Properties predicted by machine learning (not first-principles results):

Task: estimate the ML-r²SCAN result for Pu3Ga4Ge3Te3S7 [P212121].
Answer: r2SCAN high-frequency relative permittivity 10.8

Q: What does ML-HSE give for Ca3Nd3BiAu2Se6S3 [C2/c]?
A: The ε_inf is 7.88.

Q: What does ML-r²SCAN give for Rb7Li7Hf7MgZn3Te25 [P1]?
A: The r2SCAN high-frequency relative permittivity is 6.25.

Task: estimate the ML-r²SCAN result for Al2HfO5 [Pbam].
Answer: r2SCAN high-frequency relative permittivity 3.66

Task: estimate the ML-r²SCAN result for Sr6ZrO8 [I41/amd].
Answer: r2SCAN high-frequency relative permittivity 3.45

Task: estimate the ML-r²SCAN result for Li2Mg12GaFeO16 [P-1].
Answer: ε_inf 3.36

Q: What does ML-HSE give for Mn2ZnInCl3F5 [P-1]?
A: The ε_inf is 2.91.

Q: What does ML-r2SCAN+U and HSE06 give for RbFeAs2O7 [P-4m2]?
A: The ε_inf is 3.07.